two-layer Pd3Pb2Te2 by ML-r2SCAN+rVV10 (remark: this method failed a lab check) → work of adhesion 0.57 J m⁻²
bilayer CoTeS3 by ML-r2SCAN+rVV10 (remark: this method failed a lab check) → work of adhesion 0.45 J m⁻²
bilayer TaS2Br2 (space group 12) by ML-r2SCAN+rVV10 (remark: this method failed a lab check) → work of adhesion 0.22 J m⁻²
bilayer CdIn2S4 (group 186) by ML-r2SCAN+rVV10 (remark: this method failed a lab check) → work of adhesion 0.43 J m⁻²
two-layer AgAlTi2S6 by ML-r2SCAN+rVV10 (remark: this method failed a lab check) → work of adhesion 0.32 J m⁻²
two-layer Na2WSe4 by ML-r2SCAN+rVV10 (remark: this method failed a lab check) → work of adhesion 0.24 J m⁻²
two-layer CoTe2Cl by ML-r2SCAN+rVV10 (remark: this method failed a lab check) → work of adhesion 0.43 J m⁻²
bilayer YSCl by ML-r2SCAN+rVV10 (remark: this method failed a lab check) → work of adhesion 0.20 J m⁻²
two-layer TaRuS4 by ML-r2SCAN+rVV10 (remark: this method failed a lab check) → work of adhesion 0.36 J m⁻²
two-layer SnSe by ML-r2SCAN+rVV10 (remark: this method failed a lab check) → work of adhesion 0.49 J m⁻²
bilayer WS2 (group 160) by ML-r2SCAN+rVV10 (remark: this method failed a lab check) → work of adhesion 0.34 J m⁻²
bilayer CoPtS5 by ML-r2SCAN+rVV10 (remark: this method failed a lab check) → work of adhesion 0.53 J m⁻²
two-layer MnI2 by ML-r2SCAN+rVV10 (remark: this method failed a lab check) → work of adhesion 0.20 J m⁻²
two-layer SrHI by ML-r2SCAN+rVV10 (remark: this method failed a lab check) → work of adhesion 0.25 J m⁻²
two-layer Ta4Ir2NiSe12 by ML-r2SCAN+rVV10 (remark: this method failed a lab check) → work of adhesion 0.34 J m⁻²
two-layer Nb3TeI7 by ML-r2SCAN+rVV10 (remark: this method failed a lab check) → work of adhesion 0.26 J m⁻²
two-layer InOI by ML-r2SCAN+rVV10 (remark: this method failed a lab check) → work of adhesion 0.23 J m⁻²
two-layer AuAgCl4 by ML-r2SCAN+rVV10 (remark: this method failed a lab check) → work of adhesion 0.23 J m⁻²
bilayer FeI2O6 by ML-r2SCAN+rVV10 (remark: this method failed a lab check) → work of adhesion 0.69 J m⁻²
bilayer Mg(OH)2 by ML-r2SCAN+rVV10 (remark: this method failed a lab check) → work of adhesion 0.55 J m⁻²
two-layer InCuP2Se6 by ML-r2SCAN+rVV10 (remark: this method failed a lab check) → work of adhesion 0.28 J m⁻²
bilayer Au2AsTe2 by ML-r2SCAN+rVV10 (remark: this method failed a lab check) → work of adhesion 0.40 J m⁻²
bilayer Nb2CuBr4 by ML-r2SCAN+rVV10 (remark: this method failed a lab check) → work of adhesion 0.25 J m⁻²
two-layer ScHCl by ML-r2SCAN+rVV10 (remark: this method failed a lab check) → work of adhesion 0.23 J m⁻²